Output of a DFT surrogate for real and hypothetical materials (not simulated directly).

Q: What does ML-HSE06 give for CuC₄N₂H₄Cl₂ (C2/m)?
A: The electronic part of the relative permittivity (εel) is 3.30.